Estimates for ideal, clean interfaces

ML-r2SCAN+rVV10 gives YGa2(0001) (P6/mmm)/niobium diselenide (0001) (P6_3/mmc) a work of separation of 2.63 J/m².
ML-r2SCAN+rVV10 gives Ba5Nb4O15(0001) (P-3m1)/calcium stannate (0001) (R-3) a work of separation of 1.9 J/m².
ML-r2SCAN+rVV10 gives R-3c IrF3(0001) on I222 Ag2BaSnSe4(010) a work of separation of 1 J/m².
ML-r2SCAN+rVV10 predicts that tungsten carbide (10-11) (P-6m2)/SrAu2O4(112) (I4_1/a) (remark: this method failed a lab check: work of separation) has a work of separation of 4.27 J/m².